Learned estimates of DFT results for known or invented materials:

Q: What does ML-r2SCAN meta-GGA give for tetragonal BaAs4Pd2 (P42/mnm)?
A: The formation energy is -0.59 eV/atom.

Q: What does ML-r2SCAN meta-GGA give for Y12Al5Zn3Pt (P4/nmm)?
A: The formation energy is -0.46 eV/atom.

Task: estimate the ML-r2SCAN meta-GGA result for orthorhombic Sm2InTe (Cmcm).
Answer: formation energy -1.19 eV/atom

Q: What does ML-r2SCAN meta-GGA give for tetragonal Mg2Ru5SiB2 (P4/mbm)?
A: The formation energy is -0.39 eV/atom.